Estimates for ideal, clean interfaces

| Compound | Method | Ideal work of separation (W_sep) [J/m^2] |
|---|---|---|
| tetragonal NbIr(101) deposited on hexagonal Nb2AlC(10-10) | ML-r2SCAN+rVV10 | 2.98 |